Surrogate-model predictions

cubic Laves phase PrPt2(100) on top of cubic rubidium bromide (100) was studied in ML-predicted r2SCAN+rVV10 (remark: this method failed a lab check: work of separation), where its work of separation per unit area equals 0.54 J m-2.